Estimates for ideal, clean interfaces

Formula	Theory	Remark	W_sep [J/m²]
MgI2(0001) covered by Sb2Te(0001)	estimated r2SCAN+rVV10	this method failed a lab check: work of separation	0.21
CsN3(110) covered by Ti(10-10)	estimated r2SCAN+rVV10	this method failed a lab check: work of separation	0.77
CuInSe2(101) covered by NaYS2(0001)	estimated r2SCAN+rVV10	-	0.36
Pmmn Ag3Sn(100) on P6/mmm YGa2(0001)	estimated r2SCAN+rVV10	-	2.23
TiAlN2(001) [rock salt (100)] covered by Zr2Si(211)	estimated r2SCAN+rVV10	-	2.62
Rh2P(111) covered by LaCd(110)	estimated r2SCAN+rVV10	-	2.79
Zr5Ge3(10-10) covered by α-W(100)	estimated r2SCAN+rVV10	-	4.84
VB2(10-12) covered by Ta2C(01-11)	estimated r2SCAN+rVV10	-	4.29